Estimates for ideal, clean interfaces

At the ML-predicted r2SCAN+rVV10 level, a Ru(0001) coating on TiSi-terminated Ti5Si3(10−11) (remark: this method has passed no lab check, and failed one on pairs that react) shows an interfacial work of separation of 4.56 J m-2. According to ML-predicted r2SCAN+rVV10, the NbGe2(0001)/Ba3SnO(111) interface has an interfacial work of separation of 1.74 J m-2. According to ML-predicted r2SCAN+rVV10, the RuSi(100)/ThO2(111) interface has an interfacial work of separation of 1.4 J m-2. According to ML-predicted r2SCAN+rVV10, a Co(0001) coating on LaGaO3(120) (remark: this method failed a lab check: a work of adhesion's change between two substrates) has an interfacial work of separation of 1.4 J m-2. At the ML-predicted r2SCAN+rVV10 level, P63/mmc BaNiO3(10-10) on F-43m SiC(110) shows an interfacial work of separation of 0.45 J m-2. At the ML-predicted r2SCAN+rVV10 level, the TiB(101)/RbI(110) interface (remark: this method failed a lab check: work of separation) shows an interfacial work of separation of 1.02 J m-2. At the ML-predicted r2SCAN+rVV10 level, the CuTe(001)/Y6WO12(10-11) interface (remark: this method failed a lab check: work of separation) shows an interfacial work of separation of 0.55 J m-2. According to ML-predicted r2SCAN+rVV10, the TaTe4(100)/In(001) interface has an interfacial work of separation of 0.66 J m-2. According to ML-predicted r2SCAN+rVV10, the HfRu(100)/Pd3Te2(110) interface has an interfacial work of separation of 4.17 J m-2. According to ML-predicted r2SCAN+rVV10, the InSiTe3(0001)/hexagonal MoTe2(0001) interface has an interfacial work of separation of 0.31 J m-2. At the ML-predicted r2SCAN+rVV10 level, the FeNi3(110)/UO3(110) interface (remark: this method failed a lab check: work of separation) shows an interfacial work of separation of 2.14 J m-2. According to ML-predicted r2SCAN+rVV10, Pnma CoB(001) on Pm-3n W(100) has an interfacial work of separation of 5.44 J m-2.